# Estimates from a network trained on simulations (not calculations)

| Crystal | Symmetry | Theory | Interband contribution to ε2 at 2 eV |
|---|---|---|---|
| Co3Mn4Ge2 | P-62m | ML-DFT-r2SCAN | 22.5 |
| GdCo3Si2 | Imma | ML-DFT-r2SCAN | 17.8 |
| CaScRu2Al | Amm2 | ML-DFT-r2SCAN | 19.8 |
| Pd4C2SbSe | Fmm2 | ML-DFT-r2SCAN | 14.1 |
| LaHf27Zr26N54 | P-1 | ML-DFT-r2SCAN | 3.61 |
| Ag8InAl4 | Amm2 | ML-DFT-r2SCAN | 20.1 |
| Y4AlFeCuAg | P-31c | ML-DFT-r2SCAN | 12.8 |
| BaIr2 | Fd-3m | ML-DFT-r2SCAN | 30.1 |
| Rh4Al3Si | R-3m | ML-DFT-r2SCAN | 12.4 |
| Ca2NiAl3 | Cm | ML-DFT-r2SCAN | 18.3 |
| Tl12Cr4In3Pd9Au36 | P4/mmm | ML-DFT-r2SCAN | 15.7 |
| Ta7TiIn | Imma | ML-DFT-r2SCAN | 21.1 |
| Sc4Zn2In5 | P2/m | ML-DFT-r2SCAN | 17.9 |
| MoPt2 | Immm | ML-DFT-r2SCAN | 35.5 |
| Mg3Ga2 | R-3m | ML-DFT-r2SCAN | 21.4 |
| Ag5InGa6 | Immm | ML-DFT-r2SCAN | 19.3 |